| Formula | Space group | Method | in-plane electron effective mass m*_ab [m_e] |
|---|---|---|---|
| Sr2OS | R-3m | ML-r2SCAN+rVV10 | 0.48 |
| MnS2 (manganese disulfide) | P63/mmc | ML-r2SCAN+rVV10 | 0.89 |
| Cs3Na(SeO3)2 | P-3m1 | ML-r2SCAN meta-GGA | 1.73 |
| RbZnF3 (rubidium zinc fluoride) | P63/mmc | ML-r2SCAN meta-GGA | 0.47 |
| LiCuCdF6 | P-31c | ML-r2SCAN meta-GGA | 24.3 |
| MgZr4Cr8Cd3S24 | R3 | ML-r2SCAN meta-GGA | 1.47 |
| Ca8N5Cl | I-4 | ML-r2SCAN+rVV10 | 0.53 |
| Rb3U3Zr2O13 | P-62c | ML-r2SCAN+U | 6.6 |
| FeIr2F9 | P-3m1 | ML-r2SCAN+U | 14.8 |
| AgMgAlF6 | P-31c | ML-r2SCAN meta-GGA | 0.59 |
| Zr3SnO8 | P-4m2 | ML-r2SCAN meta-GGA | 0.83 |
| CsTbSe2 | R-3m | ML-r2SCAN+rVV10 | 0.43 |
| RbGeVBr6 | P312 | ML-r2SCAN+U+rVV10 | 5.9 |
| Tl3Tm3PaS8 | R-3m | ML-r2SCAN+rVV10 | 1.46 |
| Cd2ZnSeO6 | R3 | ML-r2SCAN meta-GGA | 0.251 |
| CoPaZrO6 | P-31c | ML-r2SCAN+U | 10.7 |